Estimated by a model fitted to DFT

crystal, functional, remark, work of separation [J/m²]
R-3m LiRhO2(10-14) on I-42d MgSiAs2(001), ML-estimated r2SCAN+rVV10, -, 1.7
zirconium digermanide (001) [Cmcm]/gallium selenide (0001) [P6₃/mmc] stack, ML-estimated r2SCAN+rVV10, this method failed a lab check: work of separation, 0.4
P-3m1 PdTe2(0001) on Fm-3m PbS(110), ML-estimated r2SCAN+rVV10, this method failed a lab check: work of separation, 0.5
magnesium aluminate (110) [Fd-3m]/strontium hafnate (001) [Pnma] stack, ML-estimated r2SCAN+rVV10, -, 2.8
ferric oxide (0001) [R-3c]/BaMg₂P₂(0001) [P-3m1] stack, ML-estimated r2SCAN+rVV10, -, 2.1
magnesium bromide (0001) [P-3m1]/bismuth tantalate (010) [Pnna] stack, ML-estimated r2SCAN+rVV10, -, 0.2
titanium monosilicide (001) [Pnma]/Ca₂AsI(0001) [R-3m] stack, ML-estimated r2SCAN+rVV10, this method failed a lab check: work of separation, 0.4
dinickel germanide (101) [Pnma]/FeNi(101) [P4/mmm] stack, ML-estimated r2SCAN+rVV10, -, 3.7
rhenium(0001)/niobium disilicide (11−21) (C40 structure) interface, ML-estimated r2SCAN+rVV10, "this method has passed no lab check, and failed one on pairs that react", 4.8
trititanium aluminide (0001) [P6₃/mmc]/MgPd(111) [Pm-3m] stack, ML-estimated r2SCAN+rVV10, -, 3.4
beryllium(0001) [P6₃/mmc]/V₂Se₉(110) [C2/c] stack, ML-estimated r2SCAN+rVV10, this method failed a lab check: work of separation, 1.1
zirconium nitride (100) [Fm-3m]/CaPtO₃(001) [Cmcm] stack, ML-estimated r2SCAN+rVV10, this method failed a lab check: work of separation, 2.6
Pd₂Ge(10-10) [P-62m]/titanium disilicide (111) [Fddd] stack, ML-estimated r2SCAN+rVV10, -, 2.7
calcium fluoride (111) [Fm-3m]/MgPSe₃(0001) [R-3] stack, ML-estimated r2SCAN+rVV10, -, 0.3
copper germanium selenide (010) [Cc]/gallium arsenide (110) [F-43m] stack, ML-estimated r2SCAN+rVV10, -, 1.4
Fm-3m ZrB12(111) on Fm-3m BaF2(111), ML-estimated r2SCAN+rVV10, this method failed a lab check: work of separation, 0.7